Learned estimates of DFT results for possibly hypothetical materials (not calculations)

ML-r2SCAN+rVV10 predicts that La–Te–Hf–O glass (23 at.% La, 8.2 at.% Te, 5.9 at.% Hf and 62.8 at.% O) (remark: a learned potential made the glass) has a mass density (ρ) of 6.47 g/cc.

ML-r2SCAN+rVV10 predicts that amorphous Mg35Al34Zn31 oxide (remark: a learned potential made the glass) has a mass density (ρ) of 3.71 g/cc.

ML-r2SCAN+rVV10 predicts that Si–Zr–Ca–O–N glass (31.1 at.% Si, 6.6 at.% Zr, 3.7 at.% Ca, 17 at.% O and 41.5 at.% N) (remark: a learned potential made the glass) has a mass density (ρ) of 3.39 g/cc.

ML-r2SCAN+rVV10 predicts that GaAgTeSe glass (atomic ratio Ga:Ag:Te:Se = 8:6:14:72) (remark: a learned potential made the glass) has a mass density (ρ) of 4.95 g/cc.

ML-r2SCAN+rVV10 predicts that P–B–O–N glass (28 at.% P, 9.3 at.% B, 20.1 at.% O and 42.6 at.% N) (remark: a learned potential made the glass) has a mass density (ρ) of 2.83 g/cc.

ML-r2SCAN+rVV10 gives amorphous Cr34Ge23Si22Ca21 oxide (remark: a learned potential made the glass) a mass density (ρ) of 3.62 g/cc.

ML-r2SCAN+rVV10 gives Ga–In–W–O glass (17.3 at.% Ga, 14.4 at.% In, 5.2 at.% W and 63.1 at.% O) (remark: a learned potential made the glass) a mass density (ρ) of 6.20 g/cc.

ML-r2SCAN+rVV10 predicts that Nb–Si–O glass (26.1 at.% Nb, 2.9 at.% Si and 71 at.% O) (remark: a learned potential made the glass) has a mass density (ρ) of 3.92 g/cc.

ML-r2SCAN+rVV10 gives Ba–Ta–O glass (22.6 at.% Ba, 15.7 at.% Ta and 61.8 at.% O) (remark: a learned potential made the glass) a mass density (ρ) of 6.36 g/cc.

ML-r2SCAN+rVV10 gives amorphous La54Al20Si14Hf12 oxide (remark: a learned potential made the glass) a mass density (ρ) of 5.71 g/cc.

ML-r2SCAN+rVV10 predicts that Si–B–Ta–O–N glass (15.3 at.% Si, 12.6 at.% B, 10.3 at.% Ta, 34.6 at.% O and 27.2 at.% N) (remark: a learned potential made the glass) has a mass density (ρ) of 4.58 g/cc.

ML-r2SCAN+rVV10 gives In–Al–Sn–Te–O glass (18.4 at.% In, 6.8 at.% Al, 6.4 at.% Sn, 6 at.% Te and 62.5 at.% O) (remark: a learned potential made the glass) a mass density (ρ) of 6.06 g/cc.